Surrogate-model predictions

body-centered cubic Nb(100)/tetragonal Ba₃SiO₅(001)
functional: surrogate r²SCAN+rVV10
remark: this method failed a lab check: work of separation
interfacial work of separation: 1.42 J/m^2

hexagonal MnSb(10-11)/tetragonal ZnSnAs₂(110)
functional: surrogate r²SCAN+rVV10
remark: this method failed a lab check: work of separation
interfacial work of separation: 1.27 J/m^2

D03 LaMg₃(111)/body-centered cubic Mo(100)
functional: surrogate r²SCAN+rVV10
interfacial work of separation: 2.97 J/m^2

body-centered cubic K(111)/monoclinic NbTe₂(20-1)
functional: surrogate r²SCAN+rVV10
interfacial work of separation: 0.94 J/m^2

tetragonal ZnF₂(110)/tetragonal BAsO₄(100)
functional: surrogate r²SCAN+rVV10
interfacial work of separation: 0.4 J/m^2

P63mc Ru7B3(0001) on P-62m CaAgAs(0001)
functional: surrogate r²SCAN+rVV10
remark: this method failed a lab check: work of separation
interfacial work of separation: 2.39 J/m^2

orthorhombic ScAlN₂(010) [wurtzite (10-10)]/orthorhombic FeP₂(010)
functional: surrogate r²SCAN+rVV10
interfacial work of separation: 2.38 J/m^2

hexagonal MgB₂(10-11)/CsCl-type TiRe(100)
functional: surrogate r²SCAN+rVV10
interfacial work of separation: 4.32 J/m^2

orthorhombic Nb₃B₄(101)/rhombohedral As(0001)
functional: surrogate r²SCAN+rVV10
interfacial work of separation: 2.02 J/m^2

tetragonal ZrAl₃(101)/L12-ordered CuAu₃(100)
functional: surrogate r²SCAN+rVV10
interfacial work of separation: 3.38 J/m^2

orthorhombic Ni₂Si(001)/α-Ta(110)
functional: surrogate r²SCAN+rVV10
interfacial work of separation: 4.61 J/m^2

tetragonal FePt(001)/cubic FeRh(100)
functional: surrogate r²SCAN+rVV10
interfacial work of separation: 5.76 J/m^2

orthorhombic HfSi(210)/C-type Dy₂O₃(110)
functional: surrogate r²SCAN+rVV10
remark: this method failed a lab check: work of separation
interfacial work of separation: 1.37 J/m^2

P63/mmc Ti2AlN(0001) on I4/mmm ZrAl3(101)
functional: surrogate r²SCAN+rVV10
interfacial work of separation: 3.74 J/m^2

P4/mmm TaRu(110) on Fm-3m Pd(100)
functional: surrogate r²SCAN+rVV10
interfacial work of separation: 5.64 J/m^2

hexagonal PtSb(10-10)/CrSi2-type NbGe₂(10-10)
functional: surrogate r²SCAN+rVV10
interfacial work of separation: 1.68 J/m^2